Approximate values from a learned model (not first-principles results):

## Mg4Nb2O9 (0001) [P-3c1] with a SrMg2Bi2 (10-11) [P-3m1] overlayer
ML-r2SCAN+rVV10 results
remark: this method failed a lab check
work of separation: 1.26 J/m2

## Pnma PtGe(001) on I-42d AgAlTe2(103)
ML-r2SCAN+rVV10 results
remark: this method failed a lab check
work of separation: 1.07 J/m2